Crystal & Symmetry & Theory & Elastic modulus c12 [GPa] \\
\hline
CaFeCoC2 & Cm & ML-DFT (r2SCAN) & 94 \\
LaCoPdAs2 & P4/nmm & ML-DFT (r2SCAN) & 78 \\
Ni2Rh3Ga4 & C2/m & ML-DFT (r2SCAN) & 166 \\
NbV3Rh4O16 & P21/c & ML-r²SCAN+U & 150 \\
V3In3Fe2NiRh3 & P3m1 & ML-DFT (r2SCAN) & 123 \\
ZrCuGeSb & P4/nmm & ML-DFT (r2SCAN) & 82 \\
Mg3Ir2PdIn2Al & Amm2 & ML-DFT (r2SCAN) & 101 \\
ScTiIn2 & P4/mmm & ML-DFT (r2SCAN) & 48 \\
Ba2GaBiAu & Pmmn & ML-r²SCAN+rVV10 & 24 \\
Ba3Y4O9 & R32 & ML-DFT (r2SCAN) & 81 \\
Fr2NbOF5 & I4mm & ML-DFT (r2SCAN) & 18 \\
ZrTiSi & I4/mmm & ML-DFT (r2SCAN) & 124 \\
YMg2Pt4In & R-3m & ML-DFT (r2SCAN) & 112 \\
Ag7Li & Fm-3m & ML-DFT (r2SCAN) & 82 \\
Sc5Ca3 & Pmn21 & ML-DFT (r2SCAN) & 19 \\
Ru2ZnInIr & P21/m & ML-DFT (r2SCAN) & 149 \\